Approximate values from a learned model for real and hypothetical materials (not calculations):

Calculations on a-Hf–Si–O–N (28.1 at.% Hf, 7 at.% Si, 54.5 at.% O and 10.4 at.% N) with ML-r2SCAN with HSE06's shift (remark: a learned potential made the glass; this method failed a lab check) yield a predicted Tauc gap of 4.3 eV.